Estimated by a model fitted to DFT

## Pm-3m NbRh3(110) on P4/mbm Nb3Si2(110)
ML-predicted r²SCAN+rVV10 results
W_sep: 5.43 J/m2

## Pm-3m ScPd3(100) on R-3m Sr3V2O8(0001)
ML-predicted r²SCAN+rVV10 results
remark: this method failed a lab check: work of separation
W_sep: 1.01 J/m2

## PtCoO2(0001) [R-3m] on top of Bi2O2S(110) [Pnnm]
ML-predicted r²SCAN+rVV10 results
remark: this method failed a lab check: work of separation
W_sep: 2.4 J/m2

## P2/c NiWO4(120) on F-43m ZnSe(110)
ML-predicted r²SCAN+rVV10 results
W_sep: 0.43 J/m2

## PtTe2(0001) [P-3m1] on top of GaN(110) [F-43m]
ML-predicted r²SCAN+rVV10 results
remark: this method failed a lab check: work of separation
W_sep: 0.48 J/m2

## Fm-3m Pt(100) on P-3m1 SiTe2(10-10)
ML-predicted r²SCAN+rVV10 results
W_sep: 3.01 J/m2

## AuZn(110) [Pm-3m] on top of GaSb(110) [F-43m]
ML-predicted r²SCAN+rVV10 results
remark: this method failed a lab check: work of separation
W_sep: 1.06 J/m2

## Hf2Te(001) [C2/m] on top of LiBr(100) [Fm-3m]
ML-predicted r²SCAN+rVV10 results
remark: this method failed a lab check: work of separation
W_sep: 0.54 J/m2

## I4/mcm CuAl2(101) on P63/mmc VP(10-10)
ML-predicted r²SCAN+rVV10 results
W_sep: 2.12 J/m2

## MoS2(0001) [R3m] on top of KHoS2(0001) [R-3m]
ML-predicted r²SCAN+rVV10 results
W_sep: 0.24 J/m2

## CuInSe2(110) [I-42d] on top of Ca3SnO(110) [Pm-3m]
ML-predicted r²SCAN+rVV10 results
W_sep: 1.38 J/m2

## C2/m AlNbO4(20-1) on Fm-3m RbI(100)
ML-predicted r²SCAN+rVV10 results
W_sep: 0.23 J/m2

## IrSi(101) [Pnma] on top of BN(0001) [P6_3/mmc]
ML-predicted r²SCAN+rVV10 results
remark: this method failed a lab check: work of separation
W_sep: 0.41 J/m2

## Fm-3m NbC(100) on Fd-3m LaNi2(100)
ML-predicted r²SCAN+rVV10 results
W_sep: 2.8 J/m2

## ZrMo2(100) [Fd-3m] on top of Nb(100) [Im-3m]
ML-predicted r²SCAN+rVV10 results
W_sep: 4.96 J/m2

## PaAs2(001) [P4/nmm] on top of CoB(210) [Pnma]
ML-predicted r²SCAN+rVV10 results
W_sep: 2.16 J/m2

## Pm-3n Nb3Sn(111) on Pm-3m TiRu(111)
ML-predicted r²SCAN+rVV10 results
W_sep: 5.36 J/m2

## LaCu2(10-11) [P6/mmm] on top of SrGa4O7(110) [C2/c]
ML-predicted r²SCAN+rVV10 results
remark: this method failed a lab check: work of separation
W_sep: 2.12 J/m2

## Pm-3m K3OI(110) on F-43m BeSe(100)
ML-predicted r²SCAN+rVV10 results
W_sep: 0.42 J/m2

## YSi(010) [Cmcm] on top of Ti5Si3(10-11) [P6_3/mcm]
ML-predicted r²SCAN+rVV10 results
W_sep: 2.58 J/m2

## SrF2(111) [Fm-3m] on top of Ba2HfS4(110) [I4/mmm]
ML-predicted r²SCAN+rVV10 results
W_sep: 0.51 J/m2

## Cmce KO(010) on P63/mmc TlInS2(0001)
ML-predicted r²SCAN+rVV10 results
W_sep: 0.29 J/m2

## BaBr2(100) [Pnma] on top of Tl2PtCl6(100) [Fm-3m]
ML-predicted r²SCAN+rVV10 results
W_sep: 0.19 J/m2

## P63mc ZnO(10-10) on I-42d MgGeAs2(100)
ML-predicted r²SCAN+rVV10 results
W_sep: 1.34 J/m2

## Mo5Ge3(110) [I4/mcm] on top of LiI(110) [Fm-3m]
ML-predicted r²SCAN+rVV10 results
remark: this method failed a lab check: work of separation
W_sep: 0.7 J/m2

## P6/mmm LaCu2(10-11) on P213 CoSi(100)
ML-predicted r²SCAN+rVV10 results
W_sep: 2.76 J/m2

## Rb3AuO(110) [Pm-3m] on top of Gd2O3(110) [Ia-3]
ML-predicted r²SCAN+rVV10 results
W_sep: 1.64 J/m2

## Mg(10-10) [P6_3/mmc] on top of LaCuOSe(101) [P4/nmm]
ML-predicted r²SCAN+rVV10 results
remark: this method failed a lab check: work of separation
W_sep: 1.04 J/m2

## InAs(110) [F-43m] on top of ScPdSb(110) [F-43m]
ML-predicted r²SCAN+rVV10 results
W_sep: 1.78 J/m2

## Fd-3m LaRh2(111) on P21/m ZrS3(001)
ML-predicted r²SCAN+rVV10 results
remark: this method failed a lab check: work of separation
W_sep: 1.88 J/m2

## CoPt(101) [P4/mmm] on top of NbSb2(10-1) [C2/m]
ML-predicted r²SCAN+rVV10 results
W_sep: 2.17 J/m2

## Ni(001) on MoC(10−10) (tungsten carbide structure)
ML-predicted r²SCAN+rVV10 results
remark: this method has passed no lab check, and failed one on pairs that react
W_sep: 4.93 J/m2